HfSb₂O₄S (P4/mmm) by ML-r2SCAN meta-GGA -> electronic permittivity 8.2
MoPt₂Si₃/AlGaAs₂(001) Schottky contact by ML-r2SCAN meta-GGA -> interface energy 0.83 J/m²
BaTiO₃/Ba₀.₅Pb₀.₅SnO₃ heterojunction, pseudomorphic on Ba₀.₅Pb₀.₅Hf₀.₂₅Sn₀.₇₅O₃(001) by an ML model of a dielectric-dependent hybrid + spin-orbit coupling (remark: this method failed a lab check) -> hole barrier from the first layer into the second 0.41 eV
CrNb₃ (Immm) by ML-r2SCAN meta-GGA -> energy of formation 0.12 eV/atom
Sn₄LaS (C2/m) by ML-r²SCAN+rVV10 -> bulk modulus 52 GPa
Al₀.₈₇₅Ga₀.₁₂₅As₀.₆₂₅P₀.₃₇₅/In₀.₅Ga₀.₅P heterojunction, pseudomorphic on GaAs(001) by ML-HSE06 + spin-orbit coupling (remark: this method failed a lab check) -> hole barrier from the first layer into the second -0.13 eV
PbTiO3/BaSn0.25Ti0.75O3 on Ba0.5Ca0.5Hf0.5Ti0.5O3(001) by an ML model of a dielectric-dependent hybrid + spin-orbit coupling (remark: this method failed a lab check) -> hole barrier from the first layer into the second 1.15 eV
ZnO₂H₂(001)/cubic CdS(110) interface by ML-r²SCAN+rVV10 with HSE06 band edges -> valence offset (film less substrate) -1.39 eV